Machine-learning estimates, not calculations

* monoclinic HfO2, Cd on Hf's site next to interstitial K: ML-HSE06 (remark: shallow levels aren't counted) charge transition level (+1/-1) below the conduction band minimum 4.82 eV